Estimated by a model fitted to DFT

| Compound | Symmetry | System | Method | Remark | Result |
|---|---|---|---|---|---|
| InP | - | interstitial Al atom, q = +1, zinc-blende | ML-r2SCAN | - | energy barrier for diffusion (excluding formation) 1.23 eV |
| zircon, ZrSiO4 | - | interstitial Co next to interstitial Fe | ML-HSE06 | - | binding energy (positive if they attract) (Co_i(+2) + Fe_i(+3) → Co_i–Fe_i(+5)) -1.68 eV |
| wurtzite GaN | P63mc | Cl on N's site next to Na on Ga's site | estimated HSE06 | - | binding energy (positive if they attract) (between neutral defects) 6.93 eV |
| MoS2 | - | +2 state of mobile interstitial Pt, bulk 2H | ML-r2SCAN | - | kinetic barrier to long-range diffusion 1.15 eV |
| wurtzite BeO | P63mc | interstitial Cu beside interstitial Cl | ML-predicted HSE06 | - | neutral-state association energy 3.55 eV |
| zinc-blende AlAs | - | C on Al's site next to Nb on Al's site | ML-estimated HSE06 | shallow levels aren't counted | transition level above valence band (+1/0) 1.43 eV |
| monoclinic HfO2 | - | La on Hf's site next to interstitial O | ML-HSE06 | - | energy gain upon La_Hf(-1) + O_i(+1) → La_Hf–O_i(0) 0.92 eV |
| wurtzite ZnO | - | Cl at an O site beside C on the O site | ML-predicted HSE06 | shallow levels aren't counted | transition level above valence band (+1/0) 1.62 eV |
| alpha-quartz SiO2 | - | Li on Si's site next to S on O's site | ML-estimated HSE06 | shallow levels aren't counted | transition level above valence band (+1/0) 2.75 eV |
| silicon | - | Se on Si's site next to interstitial F | ML-predicted HSE06 | - | binding energy (positive if they attract) (Se_Si(+1) + F_i(-1) → Se_Si–F_i(0)) 1.09 eV |
| 3C-SiC | - | nearest-neighbour pair of Cl at an interstitial site and one Se atom in place of a host C atom | estimated HSE06 | - | complex binding energy with E_F at the valence band's top -1.1 eV |
| SnO | P4/nmm | interstitial Pt atom [+2], tetragonal | ML-r2SCAN | - | activation energy for migration 1.14 eV |